ML-r2SCAN predicts that orthorhombic Ag5IrY6 (Cmmm, orthorhombic) has an estimated band gap of 0.00 eV.

ML-r2SCAN gives a (111) slab of orthorhombic Pd14Ga2S7 (Fmm2, orthorhombic) a surface energy per unit area of 0.92 J m-2.

ML-r2SCAN+rVV10 predicts that trigonal Cd3Bi2TeRh3 (P3, trigonal) has a formation enthalpy of -0.21 eV/atom.

ML-r2SCAN predicts that monoclinic AgLi2NO4 (P21, monoclinic) has an electron effective mass of 1.11 m_0.

ML-r2SCAN+U gives trigonal Co3Si2O5Cl4 (P31m, trigonal) (300 K) a kL (no isotope scattering) of 5.7 W m⁻¹ K⁻¹.

ML-r2SCAN+rVV10 gives trigonal ZnLi2SiSe4 (P3m1, trigonal) a shear modulus of elasticity of 16.0 GPa.

ML-r2SCAN with HSE06 band edges gives GaN(0001) covered by ZrMo2 (remark: this method failed a lab check) an Ec − EF at the interface of 0.80 eV.

ML-PBE0 predicts that a substitutional Al impurity at the Zn site in hexagonal zinc monoxide (P63mc, hexagonal) (remark: further charges may be stable) has a (+1/0) donor level above the valence band of 2.97 eV.

ML-r2SCAN gives triclinic TiSc10Bi11AcPbO36 (P1, triclinic) an electron effective mass of 0.99 m_0.

ML-r2SCAN predicts that the (0001) surface of Co2NiZnGa2 (P-3m1) has a work function Φ of 4.51 eV.

ML-r2SCAN with HSE06 band edges predicts that N on O's site in Sr4CaO5 (I4/m) (remark: further charges may be stable) has a (+1/0) donor level above the valence band of 1.18 eV.

ML-r2SCAN+rVV10 gives a film of NbAs2(001) (C2/m) on CdS(10-10) (P63mc) (remark: this method failed a lab check) a W_sep of 1.46 J m-2.

ML-r2SCAN predicts that Tl3Ir on amorphous ZrO2 (remark: a learned potential made the glass; this method failed a lab check) has a metal gate effective work function of 3.92 eV.

ML-r2SCAN gives orthorhombic NaAlB4H16 (Cmcm, orthorhombic) a formation enthalpy of -0.23 eV/atom.

ML-r2SCAN predicts that amorphous In13Sn7Se80 (remark: a learned potential made the glass) has a static k value of 14.2.

ML-r2SCAN gives trigonal CuAsTeO6 (P-31c, trigonal) a B0 of 104 GPa.

ML-r2SCAN gives a (221) slab of cubic CAs (P213, cubic) a surface energy per unit area of 0.28 J m-2.

ML-r2SCAN+rVV10 predicts that amorphous Sb49Al37B10P4 oxide (remark: a learned potential made the glass) has a mass density ρm of 4.63 g/cm³.

ML-r2SCAN predicts that La3Au2Cu2Si4 (Immm) has a Drude plasma energy ħΩ_p of 3.17 eV.

ML-r2SCAN+rVV10 predicts that a two-layer CoNiS4 slab (remark: this method failed a lab check) has a work of separation W_sep of 0.791 J m-2.

ML-HSE06 predicts that the (001) surface of LiBaVF6 (C2) (from the bulk band edges) has a VBM depth below vacuum of 5.70 eV.

ML-r2SCAN predicts that a neutral Ni vacancy in Mg3Ni4In2 (P-3m1) (Ni-rich) has an E_f of 0.17 eV.

ML-r2SCAN predicts that a-Ni51Ta16P33 (remark: a learned potential made the glass) has a mass density ρm of 9.13 g/cm³.

ML-r2SCAN predicts that the (1-10) surface of Mg4Mo2As6C3O31 (P1) has a surface energy per unit area of 0.49 J m-2.